crystal & method & remark & hole barrier [eV] \\
\hline
Ta(110)/Ca4As2O(001) contact & ML-r²SCAN+rVV10 with HSE06 band edges & this method failed a lab check & 1.9 \\
Ti2AlN(0001)/ThOTe(001) contact & ML-r²SCAN+rVV10 with HSE06 band edges & this method failed a lab check & 0.9 \\
Pm-3m PrHg(100) on P4/mmm K2PdCl4(001) & ML-r²SCAN+rVV10 with HSE06 band edges & this method failed a lab check; 4f levels left out & 2.8 \\
Pm-3m PrB6(111) on R3m MoS2(0001) & ML-r²SCAN+rVV10 with HSE06 band edges & this method failed a lab check; 4f levels left out & 1.1 \\
Ag3Sn(001)/ZnSnP2(101) contact & ML-r²SCAN+rVV10 with HSE06 band edges & this method failed a lab check & 0.7 \\
P63/mmc Co(0001) on Pm-3m BaSnO3(100) & ML-r²SCAN+rVV10 with HSE06 band edges & this method failed a lab check & 2.8 \\
Ta2Si(101)/AlGaN2(010) [wurtzite (10-10)] contact & ML-r²SCAN+rVV10 with HSE06 band edges & this method failed a lab check & 2.7 \\
Ti(0001)/1:2 ordered perovskite Ba3ZnTa2O9(11-20) contact & ML-r²SCAN+rVV10 with HSE06 band edges & this method failed a lab check & 4.3 \\
Mo3B2(100)/ZnAl2O4(111) contact & ML-r²SCAN+rVV10 with HSE06 band edges & this method failed a lab check & 4.1 \\
FePt(001)/AlN(11-20) contact, fit 2 & ML-r²SCAN+rVV10 with HSE06 band edges & this method failed a lab check & 2.9 \\
Co2Si(001)/La2SiO5(010) contact & ML-r²SCAN+rVV10 with HSE06 band edges & this method failed a lab check & 3.6 \\
Ac(100)/MgO(100) contact & ML-r²SCAN+rVV10 with HSE06 band edges & this method failed a lab check & 4.8 \\
CoSn2(100)/SrSe(100) contact & ML-r²SCAN+rVV10 with HSE06 band edges & this method failed a lab check & 1.6 \\
ZrTe2(0001)/SrHfO3(010) contact & ML-r²SCAN+rVV10 with HSE06 band edges & this method failed a lab check & 1.7 \\
TbMg(111)/GaF3(10-14) contact & ML-r²SCAN+rVV10 with HSE06 band edges & this method failed a lab check; 4f levels left out & 7.0 \\
Pm-3m YPt3(111) on Fm-3m GeTe(110) & ML-r²SCAN+rVV10 with HSE06 band edges & this method failed a lab check & -0.1 \\
Fm-3m NiSi2(111) on I-42m Zr3GeO8(101) & ML-r²SCAN+rVV10 with HSE06 band edges & this method failed a lab check & 4.2 \\
CoGa(111)/CaZn2As2(0001) contact & ML-r²SCAN+rVV10 with HSE06 band edges & this method failed a lab check & 0.4 \\
Pa-3 CoS2(100) on P-4m2 Ga2AsP(100) [zincblende (110)] & ML-r²SCAN+rVV10 with HSE06 band edges & this method failed a lab check & 0.6 \\
Hf5Al3N(10-10)/CaS(100) contact & ML-r²SCAN+rVV10 with HSE06 band edges & this method failed a lab check & 2.9 \\
Al(100)/ZnSiN2(010) contact, fit 2 & ML-r²SCAN+rVV10 with HSE06 band edges & this method failed a lab check & 3.0 \\
Hf5Ge3(10-10)/Sc2Te3(001) contact & ML-r²SCAN+rVV10 with HSE06 band edges & this method failed a lab check & 0.2 \\
Fm-3m Al(110) on Fm-3m BaO(100) & ML-r²SCAN+rVV10 with HSE06 band edges & this method failed a lab check & 3.1 \\
WSi2(001)/BAs(110) contact & ML-r²SCAN+rVV10 with HSE06 band edges & this method failed a lab check & 0.4 \\